Properties predicted by machine learning for known or invented materials

At the ML-DFT-r2SCAN level, amorphous 95.3SiO2-4.7La2O3 (mol%) (remark: a learned potential made the glass) shows a per-atom formation energy of -2.99 eV atom⁻¹.